# Learned estimates of DFT results (not simulated directly)

| Formula | Theory | Remark | Young's modulus E [GPa] |
|---|---|---|---|
| amorphous Ta42Ti41Y17 oxide | ML-r2SCAN+rVV10 | a learned potential made the glass | 105 |
| a-Fe$_{50}$Nb$_{45}$Zr$_{5}$ | ML-r2SCAN | a learned potential made the glass; the modulus is about 15% above a fully relaxed glass's | 114 |
| melt-quenched amorphous Sc$_{0.45}$Hf$_{0.29}$Al$_{0.26}$O$_{0.946}$N$_{0.466}$ | ML-r2SCAN+rVV10 | a learned potential made the glass | 153 |
| melt-quenched amorphous 57.1SnO$_{2}$·28.6GeO$_{2}$·8Bi$_{2}$O$_{3}$·6.3Al$_{2}$O$_{3}$ | ML-r2SCAN+rVV10 | a learned potential made the glass | 99 |
| amorphous Si60Al40 oxynitride with 25% N | ML-r2SCAN+rVV10 | a learned potential made the glass | 134 |
| melt-quenched amorphous 35Al$_{2}$O$_{3}$·34B$_{2}$O$_{3}$·20La$_{2}$O$_{3}$·11P$_{2}$O$_{5}$ | ML-r2SCAN+rVV10 | a learned potential made the glass | 73 |
| melt-quenched amorphous 42.7Ta$_{2}$O$_{5}$·27.5HfO$_{2}$·9.9Al$_{2}$O$_{3}$·19.8ZrO$_{2}$ | ML-r2SCAN+rVV10 | a learned potential made the glass | 109 |
| amorphous Zn75Hf18Sn7 oxide | ML-r2SCAN+rVV10 | a learned potential made the glass | 105 |
| melt-quenched amorphous 39.9Ga$_{2}$O$_{3}$·60.1ZnO | ML-r2SCAN+rVV10 | a learned potential made the glass | 99 |
| melt-quenched amorphous Ga$_{44}$Te$_{46}$S$_{10}$ | ML-r2SCAN+rVV10 | a learned potential made the glass | 35.1 |
| melt-quenched amorphous 34.2Na$_{2}$O·65.8TeO$_{2}$ | ML-r2SCAN+rVV10 | a learned potential made the glass | 35.2 |
| amorphous Zn38Si38B24 oxide | ML-r2SCAN+rVV10 | a learned potential made the glass | 61 |
| melt-quenched amorphous Al$_{0.41}$Hf$_{0.36}$Y$_{0.23}$O$_{1.35}$N$_{0.22}$ | ML-r2SCAN+rVV10 | a learned potential made the glass | 141 |
| melt-quenched amorphous Si$_{0.94}$Sr$_{0.06}$O$_{0.512}$N$_{0.952}$ | ML-r2SCAN+rVV10 | a learned potential made the glass | 175 |
| melt-quenched amorphous 64.2SiO$_{2}$·28.9BaO·7P$_{2}$O$_{5}$ | ML-r2SCAN+rVV10 | a learned potential made the glass | 50.0 |
| melt-quenched amorphous Si$_{0.94}$Ta$_{0.06}$O$_{1.058}$N$_{0.648}$ | ML-r2SCAN+rVV10 | a learned potential made the glass | 132 |
| melt-quenched amorphous Sr$_{33}$Si$_{30}$Te$_{24}$Se$_{13}$ | ML-r2SCAN+rVV10 | a learned potential made the glass | 31.9 |
| melt-quenched amorphous 46.9TiO$_{2}$·41.3HfO$_{2}$·11.7Al$_{2}$O$_{3}$ | ML-r2SCAN+rVV10 | a learned potential made the glass | 140 |
| melt-quenched amorphous 29Al$_{2}$O$_{3}$·51.6GeO$_{2}$·19.4ZrO$_{2}$ | ML-r2SCAN+rVV10 | a learned potential made the glass | 112 |
| melt-quenched amorphous 75.4HfO$_{2}$·15.3SiO$_{2}$·7.1Bi$_{2}$O$_{3}$·2.2Ta$_{2}$O$_{5}$ | ML-r2SCAN+rVV10 | a learned potential made the glass | 116 |
| melt-quenched amorphous K$_{44}$H$_{56}$ (1.688 g/cc) | ML-r2SCAN+rVV10 | a learned potential made the glass | 24.7 |
| melt-quenched amorphous 60.7SnO$_{2}$·27ZnO·12.4In$_{2}$O$_{3}$ | ML-r2SCAN+rVV10 | a learned potential made the glass | 118 |
| melt-quenched amorphous Sr$_{46}$N$_{30}$H$_{24}$ (1.816 g/cc) | ML-r2SCAN+rVV10 | a learned potential made the glass | 36.1 |
| melt-quenched amorphous 24.8Ga$_{2}$O$_{3}$·20.7Al$_{2}$O$_{3}$·19.8In$_{2}$O$_{3}$·34.7SnO$_{2}$ | ML-r2SCAN+rVV10 | a learned potential made the glass | 125 |